Estimates, from a fitted model

For each compound: ML-estimated band-gap energy [electron-volts]; ML-estimated ε_0; ML-estimated heat of formation [eV/atom]
Zn0.6Cd0.4In2Te4 | 1.36, 11.9, -0.45
Ba0.95Sr0.05Se | 3.47, 11.2, -2.33
Cd0.97Zn0.03Se (P63mc) | 1.77, 9.6, -0.74
Ba3Tm2(PS4)4 | 3.27, 10.1, -1.37
Ca3.03Tm0.97Bi3 | 0.27, 21.8, -1.01
W2NBr2 | 1.36, 10.1, -0.46
Tb2CrI2O11 | 2.64, 12.4, -1.91
Ba0.65Sr1.35ZnWO6 | 3.61, 24.6, -2.72
LiK2NbS4 | 3.03, 8.5, -1.37
Ru0.85Mn0.15O2 | 0.50, 16.4, -1.23
cubic BiCl6NaRb2 (Fm-3m) | 3.18, 10.8, -1.73
Ag3Al2GaSe6 | 2.31, 8.7, -0.65
MnTeW0.8S0.2O6 | 3.29, 14.7, -1.78
BiGaSeO6 | 3.63, 26.3, -1.35
Na2CeHgSe4 | 1.69, 15.4, -1.28
Ca3W2O9 | 3.90, 19.0, -2.88
HoBa1.5Al3Pb0.5O8 | 4.67, 15.4, -3.32
K1.25Bi7.19Sb0.06Pb3.5Se15 | 0.47, 113, -0.44
Ga0.99Sb1.01Te0.3 | 0.64, 19.4, -0.26
NdGa3Se3S3 | 2.30, 13.5, -1.23
CsNa2As | 0.70, 17.0, -0.50
HfCo2NF7 | 3.91, 7.3, -2.65
Te0.8S0.2 | 0.67, 32.5, 0.00
Rb2AgP0.5As0.5S4 | 2.27, 7.9, -0.81